Machine-learning estimates, not calculations

formula & symmetry & case & theory & remark & result \\
\hline
wurtzite GaN & - & Be on Ga's site next to interstitial Na & surrogate HSE06 & - & charge-neutral pair binding energy 3.64 eV \\
beta-Si3N4 & - & substitutional Sc on the Si site next to the Nb_Si substitutional defect & estimated HSE06 & shallow levels aren't counted & E(0/-1) − E_VBM 3.75 eV \\
3C-SiC & - & Li_i interstitial beside sulfur on the silicon site & estimated HSE06 & shallow levels aren't counted & location of ε(+3/+2) above the valence band edge 1 eV \\
elemental silicon (Si) & - & substitutional Al next to a vanadium interstitial & ML-predicted HSE & - & binding energy (positive if they attract) (Fermi level at mid-gap) 1.03 eV \\
β-Ga2O3 & - & substitutional In on the Ga sublattice paired with Sc substituting for Ga & ML-estimated HSE06 & - & complex binding energy, In_Ga(0) + Sc_Ga(0) → In_Ga–Sc_Ga(0) 0.01 eV \\
monoclinic ZrO2 & - & complex of Ge substituting for Zr and W on the Zr sublattice at nearest-neighbour separation & ML-estimated HSE06 & - & pair binding energy for a Fermi level at the host's own trapped hole's level 0.06 eV \\
cubic Y2O3 & - & complex of a P_O substitution and a H_i interstitial & estimated HSE06 & - & binding energy at E_F = the conduction band's bottom -0.03 eV \\
InGaZnO4 & P2/m & Be in place of one Zn atom next to a W atom occupying an In site, an ordered alloy & ML-HSE06 & shallow levels aren't counted & position of the +3/+2 level above the VBM 2.09 eV \\
hexagonal La2O3 & P-3m1 & complex of a single Be atom replacing La and Ge on the La sublattice at nearest-neighbour separation & ML-predicted HSE06 & - & binding energy for all-neutral constituents 3.51 eV \\
HfO2 & Pca21 & Mn on the Hf sublattice in the first coordination shell of Ag occupying one Hf site & ML-HSE06 & - & energy lowering upon pairing, Ag_Hf(0) + Mn_Hf(+1) → Ag_Hf–Mn_Hf(+1) 0.58 eV \\
zinc-blende InP & F-43m & S on P's site next to interstitial Cr & estimated HSE06 & shallow levels aren't counted & (+3/+2) level measured from the valence band maximum 0 eV \\
GaAs & F-43m & Ta migration by the vacancy mechanism, zinc-blende, on Ga's site, paired with a vacancy of Ga, charge -2 & ML-estimated HSE06 & - & migration barrier 2.08 eV \\
C & Fd-3m & S on C's site next to interstitial K & estimated HSE06 & - & energy gain upon S_C(-1) + K_i(+1) → S_C–K_i(0) 2.46 eV \\
low quartz (SiO2) & - & complex of Te at an O site and an extra, interstitial H atom & surrogate HSE06 & - & stabilization energy of the pair in Te_O(+2) + H_i(+1) → Te_O–H_i(+3) -1.06 eV \\
zinc-blende GaSb & - & Ta_Ga substitution next to a Sb_i interstitial & ML-predicted HSE06 & shallow levels aren't counted & 0/-1 thermodynamic level (from VBM) 0.59 eV \\
quartz-type GeO2 & - & nearest-neighbor pair of Sn substituting for Ge and In in place of one Ge atom & estimated HSE06 & - & stabilization energy of the pair in In_Ge(0) + Sn_Ge(0) → In_Ge–Sn_Ge(0) 0.14 eV \\